Compound	Space group	Method	Remark	Result
TiRe(100) (Pm-3m)/PbZrO$_3$(001) (Pbam) contact	-	ML-r2SCAN+rVV10 with HSE06 band edges	this method failed a lab check	φ$_{Bn}$ 0.8 eV
triclinic Cu$_7$Al$_3$ intermetallic	P-1	ML-DFT-r2SCAN	-	predicted E$_{gap}$ 0.0 eV